* TiRu (Pm3̄m, no. 221), neutral Ti vacancy, Ti-rich limit: ML-r²SCAN defect formation energy 4.09 eV
* TbPt2Be2 (P4/nmm), neutral Tb vacancy, Tb-rich: ML-r²SCAN defect formation energy 4.09 eV
* Ta₂Cu (I4/mmm, no. 139), neutral Cu vacancy, Cu-rich limit: ML-r²SCAN defect formation energy 1.59 eV
* CsCeTeS (P6̄m2, no. 187), neutral S vacancy, S-rich limit: ML-r2SCAN+rVV10 defect formation energy 5.25 eV
* Ag₈LaS₆ (R3̄, no. 148), neutral Ag vacancy, Ag-rich limit: ML-r2SCAN+rVV10 defect formation energy 0.75 eV
* Bi₄PtTe₃ (R3m, no. 160), neutral Bi vacancy, Bi-rich limit: ML-r²SCAN defect formation energy 0.63 eV
* KYHf₃CN₄ (R3̄m, no. 166), neutral N vacancy, N-rich limit: ML-r²SCAN defect formation energy 3.58 eV
* LiAgS₄O₁₄ (P1̄, no. 2), neutral O vacancy, O-rich limit: ML-HSE defect formation energy 0.96 eV
* TiP3 (Pm-3m), neutral P vacancy, P-rich: ML-r2SCAN+rVV10 defect formation energy -0.07 eV
* Ca3GaN3 (C2/m), neutral N vacancy, N-rich: ML-r²SCAN defect formation energy 2.60 eV
* CaCd2(PO4)2 (R-3), neutral Cd vacancy, Cd-rich: ML-r2SCAN+U defect formation energy 6.25 eV
* CsGaSe₂ (C2/c, no. 15), neutral Se vacancy, Se-rich limit: ML-r2SCAN+rVV10 defect formation energy 2.59 eV
* La₂Th₆PaS₁₀ (C2/m, no. 12), neutral S vacancy, S-rich limit: ML-r2SCAN+rVV10 defect formation energy 4.80 eV
* Th₂Al₂Au (P4/mbm, no. 127), neutral Th vacancy, Th-rich limit: ML-r²SCAN defect formation energy 2.78 eV
* CaSc₂Co₂Si₃O₁₂ (I4₁/acd, no. 142), neutral O vacancy, O-rich limit: ML-r2SCANh defect formation energy 6.05 eV
* SrNiO₃ (R3m, no. 160), neutral O vacancy, O-rich limit: ML-r²SCAN defect formation energy 0.46 eV
* ScTi₂N₂ (Immm, no. 71), neutral N vacancy, N-rich limit: ML-r²SCAN defect formation energy 4.68 eV
* NbMoC (C2/m), neutral C vacancy, C-rich: ML-r²SCAN defect formation energy 1.74 eV
* Ca₂Si₃S₈ (P2₁, no. 4), neutral Si vacancy, Si-rich limit: ML-r²SCAN defect formation energy 3.04 eV
* SrIr₂Ga₂ (P4/nmm, no. 129), neutral Ga vacancy, Ga-rich limit: ML-r²SCAN defect formation energy 2.35 eV
* CsBiSnTe₃ (P2₁/m, no. 11), neutral Te vacancy, Te-rich limit: ML-r²SCAN defect formation energy 1.81 eV
* Ca₂Pd₃Ge (R3̄m, no. 166), neutral Pd vacancy, Pd-rich limit: ML-r²SCAN defect formation energy 1.85 eV
* SrCuZr4 (Cmcm), neutral Zr vacancy, Zr-rich: ML-r²SCAN defect formation energy 1.85 eV
* La₆ZnGe₂S₁₄ (P3, no. 143), neutral S vacancy, S-rich limit: ML-HSE defect formation energy 1.71 eV
* PbPoO₃ (P4₁, no. 76), neutral O vacancy, O-rich limit: ML-r2SCAN+rVV10 defect formation energy 2.57 eV
* SrScO (Cmcm), neutral O vacancy, O-rich: ML-r²SCAN defect formation energy 6.83 eV
* Zr3Sc2O (P4132), neutral Zr vacancy, Zr-rich: ML-r²SCAN defect formation energy 2.47 eV
* RbAlP₂Se₇ (C2, no. 5), neutral P vacancy, P-rich limit: ML-r2SCAN+rVV10 defect formation energy 1.97 eV
* Al2Co2NiMoO9 (Imm2), neutral O vacancy, O-rich: ML-r2SCAN+U defect formation energy 4.52 eV
* RbScO₂ (R3̄m, no. 166), neutral O vacancy, O-rich limit: ML-HSE defect formation energy 6.71 eV
* La₃PtGa₅O₁₄ (P321, no. 150), neutral Ga vacancy, Ga-rich limit: ML-r²SCAN defect formation energy 6.97 eV
* MgAg6Au5 (C2/m), neutral Mg vacancy, Mg-rich: ML-r²SCAN defect formation energy 1.77 eV